ML-HSE predicts that a-YO0.83N0.45 (remark: a learned potential made the glass) has a predicted gap with tail states of 3.10 eV.
ML-r²SCAN gives a-Si0.95Mg0.05O1.62N0.22 (remark: a learned potential made the glass) a predicted gap with tail states of 4.13 eV.